Machine-learning estimates, not calculations

compound  functional  remark  work of separation (WoS) [J m-2]
monoclinic zirconium tritelluride (001)/perovskite lanthanum lutetium oxide (100) stack  ML-r2SCAN+rVV10  this method failed a lab check: work of separation  0.56
B2 YAg(111)/columbite calcium metaniobate (100) stack  ML-r2SCAN+rVV10  this method failed a lab check: work of separation  2.09
R-3c Ni3C(10-14) on P63/mmc Ta2AlC(0001)  ML-r2SCAN+rVV10  -  5.22
cubic cesium lead bromide (100)/cubic cesium lead chloride (110) stack  ML-r2SCAN+rVV10  -  0.3